These calculated values have been blurred a little, so none is exact

[approximate DFT (r2SCAN)] rocksalt zirconium(III) nitride [Fm-3m], diffusion of Zr-site Cu via Zr vacancies: three-dimensional migration energy = 2.91 eV
[approximate hybrid DFT (HSE06)] α-Al2O3 [R-3c], Zr on Al's site next to Zr on Al's site: complex binding energy (energy released on pairing) for Zr(Al)[−1] + Zr(Al)[0] → (Zr(Al)–Zr(Al))[−1] = 2.48 eV
[approximate hybrid DFT (HSE06)] 3C-carborundum [F-43m], diffusion of Si-site Sb via Si vacancies, +1 charge state, unpaired electrons: 2: three-dimensional migration energy = 6.79 eV
[approximate hybrid DFT (HSE06)] monoclinic InGaZnO4 (indium gallium zinc oxide) [P2/m], W substitutional on In complexed with a F substitutional on O (W(In)–F(O)), modeled as an ordered alloy (remark: F_O–W_In(+4) may not be converged): (+4/+3) charge transition level above the VBM = 1.83 eV
[approximate hybrid DFT (HSE06)] monoclinic hafnium(IV) oxide [P21/c], interstitial Li complexed with a C substitutional on O (Li(i)–C(O)) (remark: the host may rearrange around C_O–Li_i(+7); C_O–Li_i(+7) may not be converged; the host may rearrange around C_O(+6); C_O(+6) may not be converged): complex binding energy (energy released on pairing) for C(O)[+6] + Li(i)[+1] → (C(O)–Li(i))[+7] = -0.66 eV
[approximate hybrid DFT (HSE06)] HfSiO4 [I41/amd], Ti on Hf's site next to Y on Hf's site: (−2/−3) charge transition level above the VBM = 6.89 eV
[approximate hybrid DFT (HSE06)] diamond cubic elemental silicon [Fd-3m], interstitial O complexed with substitutional In (O(i)–In(Si)): complex binding energy (energy released on pairing) for In(Si)[−1] + O(i)[0] → (In(Si)–O(i))[−1] = -0.32 eV
[approximate hybrid DFT (HSE06)] monoclinic zirconium(IV) oxide [P21/c], Mg substitutional on Zr complexed with a C substitutional on O (Mg(Zr)–C(O)): (+4/+2) charge transition level above the VBM = 2.75 eV
[approximate hybrid DFT (HSE06)] wurtzite aluminium nitride, Zr substitutional on Al (Zr(Al)): (0/−1) charge transition level above the VBM = 5.62 eV
[approximate hybrid DFT (HSE06)] bixbyite diindium trioxide, N substitutional on O complexed with a Hf substitutional on In (N(O)–Hf(In)) (remark: Hf_In–N_O(+3) has rearranged away from the named sites): (+3/+2) charge transition level above the VBM = 0.55 eV
[approximate DFT (r2SCAN)] GeO2 [P42/mnm], C migration by the interstitial mechanism, rutile, charge +4: migration barrier along [0 0 1] = 1.32 eV
[approximate hybrid DFT (HSE06)] wurtzite gallium mononitride, Mg substitutional on Ga complexed with a C substitutional on Ga (Mg(Ga)–C(Ga)): (+1/0) charge transition level above the VBM = 1.08 eV
[approximate hybrid DFT (HSE06)] bulk 2H-tungsten(IV) sulfide [P63/mmc], Fe(i) diffusion, +1 charge state, unpaired electrons: 3: E_mig within the (0 0 1) plane = 0.08 eV
[approximate hybrid DFT (HSE06)] hexagonal lanthanum sesquioxide, Zr substitutional on La complexed with a F substitutional on O (Zr(La)–F(O)): complex binding energy (energy released on pairing) for F(O)[+1] + Zr(La)[−1] → (F(O)–Zr(La))[0] = 0.55 eV
[approximate hybrid DFT (HSE06)] Si2N2O [Cmc21], C on N's site next to N on O's site: complex binding energy (energy released on pairing) for neutral defects = 0.57 eV
[approximate hybrid DFT (HSE06)] C [Fd-3m], Al on C's site next to interstitial H: (0/−1) charge transition level above the VBM = 4.07 eV
[approximate hybrid DFT (HSE06)] zincblende gallium monoarsenide [F-43m], O substitutional on As complexed with antisite As on the Ga sublattice (O(As)–As(Ga)): complex binding energy (energy released on pairing) for As(Ga)[0] + O(As)[+1] → (As(Ga)–O(As))[+1] = 1.8 eV
[approximate hybrid DFT (HSE06)] beta-gallium sesquioxide, Sn substitutional on Ga complexed with a Ge substitutional on Ga (Sn(Ga)–Ge(Ga)) (remark: at or just beyond a band edge in HSE06): (+2/0) charge transition level above the VBM = 4.49 eV
[approximate hybrid DFT (HSE06)] tetragonal strontium titanium trioxide [I4/mcm], interstitial H complexed with a Na substitutional on Sr (H(i)–Na(Sr)) (remark: sensitive to the host's soft mode; the perfect host can distort, which the reference lacks): complex binding energy (energy released on pairing) for neutral defects = 3.31 eV
[approximate hybrid DFT (HSE06)] alpha-quartz silicon(IV) oxide [P3221], C substitutional on O complexed with an Al substitutional on Si (C(O)–Al(Si)) (remark: Al_Si–C_O(-1) is lower with its parts further apart): complex binding energy (energy released on pairing) for Al(Si)[−1] + C(O)[0] → (Al(Si)–C(O))[−1] = -0.69 eV
[approximate hybrid DFT (HSE06)] wurtzite zinc monoxide, native Zn interstitial complexed with an Ag substitutional on Zn (Zn(i)–Ag(Zn)): complex binding energy (energy released on pairing) for E_F at the CBM = 2.11 eV
[approximate DFT (r2SCAN)] hcp cobalt metal [P63/mmc], diffusion of Co-site Ta via Co vacancies: three-dimensional migration energy = 1.77 eV
[approximate hybrid DFT (HSE06)] zincblende gallium monophosphide, Zn substitutional on Ga complexed with a Cd substitutional on Ga (Zn(Ga)–Cd(Ga)): complex binding energy (energy released on pairing) for Cd(Ga)[−1] + Zn(Ga)[−1] → (Cd(Ga)–Zn(Ga))[−2] = -0.28 eV
[approximate DFT (r2SCAN)] wurtzite beryllium monoxide [P63mc], N(i) diffusion, -3 charge state: three-dimensional migration energy = 2.72 eV
[approximate hybrid DFT (HSE06)] monoclinic ordered Hf0.5Zr0.5O2 [Pc], Ga substitutional on Hf complexed with a C substitutional on O (Ga(Hf)–C(O)), modeled as an ordered alloy: complex binding energy (energy released on pairing) for C(O)[+2] + Ga(Hf)[−1] → (C(O)–Ga(Hf))[+1] = 2.36 eV
[approximate hybrid DFT (HSE06)] cubic calcium difluoride, Na substitutional on Ca complexed with a Na substitutional on Ca (Na(Ca)–Na(Ca)): complex binding energy (energy released on pairing) for neutral defects = 0.25 eV
[approximate DFT (r2SCAN)] rutile tin(IV) oxide [P42/mnm], Ga(i) diffusion, +3 charge state: migration barrier along [0 0 1] = 0.15 eV
[approximate hybrid DFT (HSE06)] CuAu-I ordered In0.5Ga0.5As, missing In atom complexed with a Be substitutional on Ga (v(In)–Be(Ga)), modeled as an ordered alloy (remark: Be_Ga–v_In(0) can rearrange into a lower defect; the host may rearrange around Be_Ga–v_In(0); Be_Ga–v_In can rearrange into a lower defect; v_In can rearrange into a lower defect): complex binding energy (energy released on pairing) for neutral defects = 1.22 eV
[approximate hybrid DFT (HSE06)] diamond-cubic germanium, interstitial O complexed with substitutional P (O(i)–P(Ge)): complex binding energy (energy released on pairing) for P(Ge)[+1] + O(i)[0] → (P(Ge)–O(i))[+1] = 0.31 eV
[approximate hybrid DFT (HSE06)] beta-trisilicon tetranitride, antisite Si on the N sublattice complexed with an O substitutional on N (Si(N)–O(N)): (+2/0) charge transition level above the VBM = 2.38 eV
[approximate hybrid DFT (HSE06)] zincblende zinc monoselenide [F-43m], Ti(i) diffusion, +1 charge state, unpaired electrons: 3 (remark: The search reached its limit of time before it had tried every likely hop, so a lower path is likelier than usual; If the spin changes on the way, to 1 unpaired electrons, the barrier in r2SCAN could be as low as 1.28 eV): three-dimensional migration energy = 1.34 eV
[approximate hybrid DFT (HSE06)] cubic zinc monosulfide, missing S atom complexed with an Ag substitutional on Zn (v(S)–Ag(Zn)): complex binding energy (energy released on pairing) for neutral defects = 1.87 eV